{"formula": "Na2LiAlO4", "sg": "P2/m", "xc": "ML-r2SCAN shifted to the HSE06 gap", "efficiency of an ideal solar cell 0.5 μm thick by direct absorption [%]": 0.1}
{"formula": "AgHgF6", "sg": "P-1", "xc": "ML-r2SCAN shifted to the HSE06 gap", "efficiency of an ideal solar cell 0.5 μm thick by direct absorption [%]": 20.9}
{"formula": "B11Ru4O24", "sg": "I4_1/a", "xc": "ML-r2SCAN shifted to the HSE06 gap", "efficiency of an ideal solar cell 0.5 μm thick by direct absorption [%]": 23.4}
{"formula": "SeVCl6", "sg": "P-31m", "xc": "ML-r2SCAN+U+rVV10 shifted to the HSE06 gap", "efficiency of an ideal solar cell 0.5 μm thick by direct absorption [%]": 8.9}
{"formula": "C32H28Cl2CuN4", "sg": "P-1", "xc": "ML-r2SCAN+rVV10 shifted to the HSE06 gap", "efficiency of an ideal solar cell 0.5 μm thick by direct absorption [%]": 1.1}
{"formula": "C2Te7Cl6", "sg": "P-1", "xc": "ML-r2SCAN+rVV10 shifted to the HSE06 gap", "efficiency of an ideal solar cell 0.5 μm thick by direct absorption [%]": 23.9}
{"formula": "B14H11Cl3O2S", "sg": "P-1", "xc": "ML-r2SCAN+rVV10 shifted to the HSE06 gap", "efficiency of an ideal solar cell 0.5 μm thick by direct absorption [%]": 0.0}
{"formula": "ordered Mg0.5Zn2Cd1.5Te3O", "sg": "C2/c", "xc": "ML-r2SCAN shifted to the HSE06 gap", "efficiency of an ideal solar cell 0.5 μm thick by direct absorption [%]": 24.4}
{"formula": "Ca5Cr3O12I", "sg": "P6_3", "xc": "ML-r2SCAN+U shifted to the HSE06 gap", "efficiency of an ideal solar cell 0.5 μm thick by direct absorption [%]": 9.0}
{"formula": "Er3LiHgS7", "sg": "Cm", "xc": "ML-r2SCAN shifted to the HSE06 gap", "efficiency of an ideal solar cell 0.5 μm thick by direct absorption [%]": 7.3}
{"formula": "ordered Cs0.75K0.25LiThS3", "sg": "R-3", "xc": "ML-r2SCAN+rVV10 shifted to the HSE06 gap", "efficiency of an ideal solar cell 0.5 μm thick by direct absorption [%]": 0.6}
{"formula": "Co2Te3Se3O12", "sg": "P21/c", "xc": "ML-r2SCAN+U shifted to the HSE06 gap", "efficiency of an ideal solar cell 0.5 μm thick by direct absorption [%]": 0.2}